compound & theory & remark & conduction band offset Ec(film) − Ec(substrate) [eV] \\
\hline
Fddd Sc2Te3(001) on I4mm BaSrTi2O6(100) [perovskite (110)] & ML-r2SCAN+rVV10 with HSE06 band edges & - & 0.18 \\
hexagonal AlN (10-10)/loellingite FeAs₂ (001) heterojunction & ML-r2SCAN+rVV10 with HSE06 band edges & - & 2.15 \\
P21/m TiS3(001) on P42/mnm TiO2(101) & ML-r2SCAN+rVV10 with HSE06 band edges & - & -0.82 \\
monoclinic Nb₂O₅ (111)/fergusonite GdNbO₄ (010) heterojunction & ML-r2SCAN+rVV10 with HSE06 band edges & 4f levels left out & -0.69 \\
orthorhombic Au₂O₃ (110)/cubic CdTe (110) heterojunction & ML-r2SCAN+rVV10 with HSE06 band edges & - & 0.40 \\
SiO₂ (101) [P4₁2₁2]/cubic KCl (110) heterojunction, fit 2 & ML-r2SCAN+rVV10 with HSE06 band edges & - & -0.28 \\
tetragonal Bi₂OS₂ (001)/tetragonal Cu₂CdGeSe₄ (001) heterojunction & ML-r2SCAN+rVV10 with HSE06 band edges & - & -0.53 \\
trigonal BaMg₂P₂ (0001)/cubic AlAs (110) heterojunction & ML-r2SCAN+rVV10 with HSE06 band edges & - & -0.36 \\